Within ML-r²SCAN+rVV10, P6/mmm NbAu2(10-10) on Immm Na2PtO2(001) (remark: this method failed a lab check) is found to have an interface separation energy of 2.0 J m⁻².

Within ML-r²SCAN+rVV10, a Ti5Si4 (001) (P41212)/InP (100) (F-43m) junction (remark: this method failed a lab check) is found to have an interface separation energy of 2.7 J m⁻².

Within ML-r²SCAN+rVV10, a Xe (100) (Fm-3m)/MgTe2 (100) (Pa-3) junction (remark: this method failed a lab check) is found to have an interface separation energy of 0.1 J m⁻².

an AgBr (100) (Fm-3m)/Ni (100) (Fm-3m) junction was studied in ML-r²SCAN+rVV10 (remark: this method failed a lab check), where its interface separation energy equals 1.9 J m⁻².

Within ML-r²SCAN+rVV10, I-42d ZnGeP2(110) on F-43m InP(110) (remark: this method failed a lab check) is found to have an interface separation energy of 1.3 J m⁻².

Within ML-r²SCAN+rVV10, a LiCl (100) (Fm-3m)/TiSi2 (010) (Cmcm) junction (remark: this method failed a lab check) is found to have an interface separation energy of 0.8 J m⁻².

Within ML-r²SCAN+rVV10, a MgMoN2 (10-12) (P63/mmc)/SrGa4O7 (100) (C2/c) junction, lattice match 2 (remark: this method failed a lab check) is found to have an interface separation energy of 2.4 J m⁻².

an YScO3 (110) (Pnma)/BiVO4 (010) (C2/c) junction was studied in ML-r²SCAN+rVV10 (remark: this method failed a lab check), where its interface separation energy equals 1.6 J m⁻².

Within ML-r²SCAN+rVV10, an AgTcO4 (001) (I41/a)/InP (110) (F-43m) junction (remark: this method failed a lab check) is found to have an interface separation energy of 0.8 J m⁻².

P4/mbm YB4(110) on I4/mcm Hf2Si(101) was studied in ML-r²SCAN+rVV10 (remark: this method failed a lab check), where its interface separation energy equals 4.1 J m⁻².

a ZrB12 (111) (Fm-3m)/Fe2O3 (10-11) (R-3c) junction was studied in ML-r²SCAN+rVV10 (remark: this method failed a lab check), where its interface separation energy equals 2.8 J m⁻².

a SrO (100) (Fm-3m)/SrHfO3 (010) (Pnma) junction was studied in ML-r²SCAN+rVV10 (remark: this method failed a lab check), where its interface separation energy equals 2.2 J m⁻².

a BN (0001) (P63/mmc)/Bi2Se3 (0001) (R-3m) junction was studied in ML-r²SCAN+rVV10 (remark: this method failed a lab check), where its interface separation energy equals 0.3 J m⁻².

a NdTe (100) (Fm-3m)/SrS2 (100) (I4/mcm) junction was studied in ML-r²SCAN+rVV10 (remark: this method failed a lab check), where its interface separation energy equals 1.2 J m⁻².

P-3m1 CaO2H2(0001) on I-42d CuInSe2(101) was studied in ML-r²SCAN+rVV10 (remark: this method failed a lab check), where its interface separation energy equals 0.2 J m⁻².

a NbRu (101) (P4/mmm)/NaNO3 (0001) (R-3c) junction was studied in ML-r²SCAN+rVV10 (remark: this method failed a lab check), where its interface separation energy equals 4.8 J m⁻².

a CaF2 (110) (Fm-3m)/Rb2Se (110) (Fm-3m) junction, lattice match 2 was studied in ML-r²SCAN+rVV10 (remark: this method failed a lab check), where its interface separation energy equals 0.5 J m⁻².

Within ML-r²SCAN+rVV10, Fddd TiSi2(010) on Ia-3 Lu2O3(100) (remark: this method failed a lab check) is found to have an interface separation energy of 1.6 J m⁻².

Within ML-r²SCAN+rVV10, a NiAl (111) (Pm-3m)/ZnS (110) (F-43m) junction, lattice match 3 (remark: this method failed a lab check) is found to have an interface separation energy of 1.5 J m⁻².

Fm-3m Ca(100) on Fm-3m Cs2ZrCl6(100) was studied in ML-r²SCAN+rVV10 (remark: this method failed a lab check), where its interface separation energy equals 0.2 J m⁻².

Fm-3m VH2(111) on Fm-3m Co2MnAl(111) was studied in ML-r²SCAN+rVV10 (remark: this method failed a lab check), where its interface separation energy equals 3.5 J m⁻².

Within ML-r²SCAN+rVV10, a RuO2 (100) (P42/mnm)/Sr2Nb2O7 (010) (Cmc21) junction (remark: this method failed a lab check) is found to have an interface separation energy of 0.6 J m⁻².

Within ML-r²SCAN+rVV10, a Ta2AlC (0001) (P63/mmc)/InN (11-20) (P63mc) junction, lattice match 3 (remark: this method failed a lab check) is found to have an interface separation energy of 3.9 J m⁻².

a LaZn5 (0001) (P6/mmm)/Ir (111) (Fm-3m) junction was studied in ML-r²SCAN+rVV10 (remark: this method failed a lab check), where its interface separation energy equals 4.3 J m⁻².

Pmmn Ag3Sn(100) on Pa-3 MgTe2(110) was studied in ML-r²SCAN+rVV10 (remark: this method failed a lab check), where its interface separation energy equals 0.8 J m⁻².

an In2O3 (100) (Ia-3)/SrPd2 (110) (Fd-3m) junction was studied in ML-r²SCAN+rVV10 (remark: this method failed a lab check), where its interface separation energy equals 2.6 J m⁻².

Within ML-r²SCAN+rVV10, R-3m CdCl2(0001) on P-4m2 Ga2AsP(112) [zincblende (110)], fit 2 (remark: this method failed a lab check) is found to have an interface separation energy of 0.2 J m⁻².

Within ML-r²SCAN+rVV10, a MoTe2 (0001) (P63/mmc)/NbSb2 (001) (C2/m) junction, lattice match 3 (remark: this method failed a lab check) is found to have an interface separation energy of 1.1 J m⁻².

Within ML-r²SCAN+rVV10, a ZnAl2Se4 (001) (I-4)/HfO2 (11-1) (P21/c) junction (remark: this method failed a lab check) is found to have an interface separation energy of 1.1 J m⁻².

a GaP (100) (F-43m)/NaMgF3 (010) (Pnma) junction was studied in ML-r²SCAN+rVV10 (remark: this method failed a lab check), where its interface separation energy equals 0.7 J m⁻².

Within ML-r²SCAN+rVV10, a CdO (100) (Fm-3m)/MoSe2 (0001) (P63/mmc) junction, lattice match 2 (remark: this method failed a lab check) is found to have an interface separation energy of 0.5 J m⁻².

Within ML-r²SCAN+rVV10, a HoTl (111) (Pm-3m)/GaP (110) (F-43m) junction (remark: this method failed a lab check) is found to have an interface separation energy of 1.8 J m⁻².